Surrogate-model predictions

Formula  Theory  Remark  Work of separation [J/m²]
film of cubic GaN(111)A on SrZnO2(100)  estimated r2SCAN+rVV10  -  1.72
film of LaTe(100) on triclinic HfZrO4(001) [baddeleyite (001)]  estimated r2SCAN+rVV10  this method failed a lab check: work of separation  1.03
P-3m1 Ag2F(01-11) on P3121 BaZnO2(01-12)  estimated r2SCAN+rVV10  this method failed a lab check: work of separation  1.23
film of MgAu(110) on IrO2(110)  estimated r2SCAN+rVV10  -  2.85
film of BaTiF6(10-10) on hexagonal CdSe(11-20)  estimated r2SCAN+rVV10  -  0.3
film of AgScSe2(0001) on InSb(100)  estimated r2SCAN+rVV10  -  1.13
film of monoclinic BiVO4(110) on BiCuS2(001)  estimated r2SCAN+rVV10  -  0.45
film of SrCl2(110) on Rb2Te(110)  estimated r2SCAN+rVV10  -  0.4
film of Ni(100) on FeNi3(100)  estimated r2SCAN+rVV10  -  5.9
film of Ir(110) on VNi3(101)  estimated r2SCAN+rVV10  -  6.95
film of AgInS2(101) on Ga2Te5(100)  estimated r2SCAN+rVV10  -  0.39
film of SrPd2(100) on Ca3Ti2O7(100)  estimated r2SCAN+rVV10  this method failed a lab check: work of separation  1.35
film of Co2MnSi(111) on SrPd5(10-10)  estimated r2SCAN+rVV10  -  3.9
I41md NbAs(103) on Pbam Ru5Si3(010)  estimated r2SCAN+rVV10  -  2.94
I4/mmm ZrAl3(001) on P4/mmm MnPt(001)  estimated r2SCAN+rVV10  -  4.54
P4/nmm InBi(001) on Fm-3m Ir(111)  estimated r2SCAN+rVV10  -  2.31
film of ScF3(100) on RbN3(112)  estimated r2SCAN+rVV10  -  0.82
film of SnSe(100) (Pnma) on ferroelectric orthorhombic HfO2(210)  estimated r2SCAN+rVV10  -  0.67
La(111) on PtSi(111) (MnP type)  estimated r2SCAN+rVV10  this method has passed no lab check, and failed one on pairs that react  3.11
Pm-3m ScAl3(111) on I4/mmm In(101)  estimated r2SCAN+rVV10  -  1.57
film of hexagonal BN(0001) on Bi4Te3(10-14)  estimated r2SCAN+rVV10  -  0.22
film of LaCuO3(01-12) on YI3(0001)  estimated r2SCAN+rVV10  this method failed a lab check: work of separation  0.33
Fm-3m PtSn2(110) on Pm-3m TbZn(110)  estimated r2SCAN+rVV10  -  2.03
film of TaRu(111) on RbTbSe2(10-11)  estimated r2SCAN+rVV10  this method failed a lab check: work of separation  1.5